# Approximate values from a learned model (not calculations)

film of crystalline IrZn on a-HfO₂, with 4.5 interfacial O atoms per nm² by ML-r²SCAN (remark: a learned potential made the glass; this method failed a lab check) => gate electrode EWF 5.12 eV
Co5SiP2 [P-3m1], (01-12) surface by ML-r²SCAN+rVV10 => E_surf 1.92 J/m^2